Rough figures, taken from calculations and perturbed at random

Crystal	Symmetry	Case	Theory	Remark	Result
quartz (silicon(IV) oxide)	P3_221	C-S pair (C_O–S_O)	approximate HSE06	the host may rearrange around C_O–S_O(+2)	ε(+1/+2) − E_v 1.83 eV
monoclinic zirconium(IV) oxide	P2_1/c	La-Y pair (La_Zr–Y_Zr)	approximate HSE06	the host may rearrange around La_Zr–Y_Zr(+2); the host may rearrange around La_Zr(+1); the host may rearrange around Y_Zr(+1)	pairing energy (> 0 is attractive) for La_Zr[+1] + Y_Zr[+1] -> (La_Zr-Y_Zr)[+2] 0.83 eV
4H-carborundum	P6_3mc	F-N pair (F_C–N_C)	approximate HSE06	-	pairing energy (> 0 is attractive) for F_C[−1] + N_C[+1] -> (F_C-N_C)[0] 1.42 eV
alpha-aluminum(III) oxide	R-3c	Ge-La pair (Ge_Al–La_Al)	approximate HSE06	-	pairing energy (> 0 is attractive) for neutral defects 0.12 eV
monoclinic HfO2	P21/c	Mg on Hf's site next to Sc on Hf's site	approximate HSE06	the host may rearrange around Mg_Hf–Sc_Hf(+2); the host may rearrange around Mg_Hf(+2); the host may rearrange around Sc_Hf(+1)	pairing energy (> 0 is attractive) for Fermi level at the host's own trapped hole's level 0.28 eV
diamond cubic elemental silicon	Fd-3m	Se-O pair (Se_Si–O_i)	approximate HSE06	-	ε(+1/+2) − E_v 0.76 eV
wurtzite GaN	P63mc	P on N's site next to interstitial Ga	approximate HSE06	-	ε(+1/+3) − E_v 1.68 eV
2H-aluminium nitride	-	Ge-Ti pair (Ge_Al–Ti_Al)	approximate HSE06	-	pairing energy (> 0 is attractive) for E_F = E_v + E_g/2 -0.54 eV
hexagonal La2O3	P-3m1	Si on La's site next to Y on La's site	approximate HSE06	Si_La–Y_La(-1) has rearranged away from the named sites; the host may rearrange around Si_La–Y_La(-1)	ε(−1/+1) − E_v 4.75 eV
beta-Ga2O3	C2/m	In on Ga's site next to Ti on Ga's site	approximate HSE06	-	pairing energy (> 0 is attractive) for neutral defects 0.16 eV